# ML estimates for real and hypothetical materials

At the ML-r²SCAN+rVV10 level, Cr7O12F9 (R3) shows a cohesion energy of 4.76 eV atom⁻¹.
According to ML-r2SCAN, Ca3Sn2Al9 (Immm) has a cohesion energy of 3.44 eV atom⁻¹.
At the ML-r2SCAN level, monoclinic Ti₅Ta₂Sn₄ (C2/m) shows a cohesion energy of 5.02 eV atom⁻¹.
According to ML-r²SCAN+rVV10, Sr2ZnAs2 (Cmc21) has a cohesion energy of 3.48 eV atom⁻¹.
According to ML-r2SCAN, orthorhombic YAg₄Sc₆Au₂ (Immm) has a cohesion energy of 4.00 eV atom⁻¹.
According to ML-r2SCAN, tetragonal AuY₂MgNi (P4/mmm) has a cohesion energy of 4.07 eV atom⁻¹.
At the ML-r²SCAN+rVV10 level, monoclinic Cs₂SiOS₂ (C2/m) shows a cohesion energy of 4.31 eV atom⁻¹.
At the ML-r2SCAN level, triclinic Ru₂Ni₃Ge (P-1) shows a cohesion energy of 5.07 eV atom⁻¹.
At the ML-r²SCAN+rVV10 level, trigonal Hf₆C₅P₂ (P-3m1) shows a cohesion energy of 7.69 eV atom⁻¹.
At the ML-r2SCAN level, SrYAgS3 (Cmcm) shows a cohesion energy of 4.79 eV atom⁻¹.
At the ML-r2SCAN level, tetragonal Mg₃VRh₄ (P4/mmm) shows a cohesion energy of 4.46 eV atom⁻¹.
At the ML-r2SCAN level, triclinic Nb₂VTeAsO₁₃ (P1) shows a cohesion energy of 5.34 eV atom⁻¹.